Rough figures, taken from calculations and perturbed at random.

The table lists the approximate r2SCAN E_seg (relative to bulk In0.5Ga0.5As) for interfacial Mn occupying Ga or In lattice sites in the In0.5Ga0.5As/InP(001) heterostructure (impurity sheet density 1.43×10¹⁴ cm⁻²) as 0.06 eV.
Entry for Sb_Ge or Sb_Si at the interface between Si and the Si0.75Ge0.25(001) substrate (impurity sheet density 1.66×10¹⁴ cm⁻²) (remark: the alloy is an ordered stand-in): approximate HSE06 E_seg (relative to bulk Si0.75Ge0.25) = about 0.0 eV.
Density functional theory with approximate r2SCAN puts the E_seg (relative to bulk GaAs) for interfacial Mg occupying Ga or In lattice sites in the In0.25Ga0.75As/GaAs(001) heterostructure (impurity sheet density 1.56×10¹⁴ cm⁻²) at about -0.20 eV.
Estimated energy at the Si site in the second atomic layer of Si0.5Ge0.5 relative to the main interface site for substitutional B on Ge or Si sites at the Si0.5Ge0.5/Si(110) interface (impurity sheet density 1.19×10¹⁴ cm⁻²) (remark: the alloy is an ordered stand-in) (approximate HSE06): about 0.01 eV.
The approximate HSE06+SOC value of the E_c(second layer) - E_c(first layer) for AlGaAs (Al fraction 0.125)/InGaP (In fraction 0.625) on In0.625Ga0.375P(001) is 0.17 eV.
Density functional theory with approximate r²SCAN+rVV10 with HSE06 band edges puts the E_v(film) - E_v(substrate) for Pnma MoO3(100) on Pm-3m LaAlO3(110) at -2.1 eV.
We consider Se-doped a-Ti0.33(Si,Ge)0.67/Si0.5Ge0.5 contact sample 4 (dopant on Si site 1, plane 3, coordination: 3 Ge + 1 Si), for which the approximate r²SCAN (VASP, relaxed, k points: 4) E_seg (bulk → site) is about -1.20 eV.
Here the metastable ε(0/+) − E_v for a F interstitial in wurtzite gallium(III) nitride (P63mc, No. 186) (remark: F_i can rearrange into a lower defect) is given by approximate HSE06 as about 0.89 eV.
The E_c(film) - E_c(substrate) for a LiBr(100)/Ba3TiS5(001) junction, according to approximate r²SCAN+rVV10 with HSE06 band edges, is 0.74 eV.
The short answer is that the approximate r2SCAN migration barrier for 3D percolation for diffusion of Si-site Sn via Si vacancies in carborundum (F-43m, No. 216, 3C, singly positive, unpaired electrons: 1) is about 7.11 eV.
Our approximate HSE06 estimate of the binding energy of the complex (energy cost of separating the pair) for neutral defects for a pair made of the In vacancy and Ga-site Zn in CuAu-I ordered In0.5Ga0.5As (ordered alloy) (remark: Zn_Ga–v_In(0) can rearrange into a lower defect; the host may rearrange around Zn_Ga–v_In(0); v_In can rearrange into a lower defect) is about 1.36 eV.
In approximate r2SCAN, the migration barrier for 3D percolation associated with interstitial Ga (Ga_i) diffusion in scandium(III) oxide (Ia-3, No. 206, bixbyite, singly positive) is about 0.57 eV.
The approximate HSE06 number for the metastable E_c − ε(3+/4+) of a pair made of the O vacancy and O-site N in A-lanthanum(III) oxide (remark: a level of N_O–v_O may be missing) is 3.04 eV.
Q: What is the approximate r2SCAN lowest energy found at a separation of 4.91 Å relative to the nearest-neighbor pair (charge state -2) for S on As's site next to a vacancy of In in CuAu-I ordered InGaAs2 (P-4m2, an ordered alloy)? A: 0.6 eV.
Method: approximate r2SCAN; property: E_seg (relative to bulk Si0.5Ge0.5); structure: interstitial O at the Si0.5Ge0.5/Si(111) interface (impurity sheet density 1.95×10¹⁴ cm⁻²) (remark: the alloy is an ordered stand-in); value: 0.0 eV.
Modelling a pair made of S on a lattice site and Ga on a lattice site in diamond cubic elemental silicon with approximate HSE06, one finds that the binding energy of the complex (energy cost of separating the pair) for neutral defects is 1.6 eV.
For a Cu3Al(100)/trigonal La2O3(0001) stack (remark: this method failed a lab check: a barrier's change between two metals on one substrate), the Schottky barrier to the valence band expected from approximate r²SCAN+rVV10 with HSE06 band edges is about 2.85 eV.
